These calculated values have been blurred a little, so none is exact

polar orthorhombic HfO2, Al occupying one Hf site immediately neighbouring a vacancy left by a missing O atom | approximate HSE06 | transition level above valence band (+1/0): 4.12 eV
Si-I, Ga on Si's site next to Se on Si's site | approximate HSE06 | +1/0 level, VBM-referenced: 0.66 eV
wurtzite AlN [P63mc], O occupying one N site and a vacancy on the N sublattice side by side | approximate HSE06 | energy of the -1/-2 transition above the valence band top: 4.89 eV